Estimated by a model fitted to DFT

monoclinic HfO2, substitutional tungsten impurity at the hafnium site paired with a substitutional tungsten impurity at the hafnium site by ML-estimated HSE06 hybrid DFT → pairing energy (Fermi level in the middle of the gap, > 0 is attractive) 0.09 eV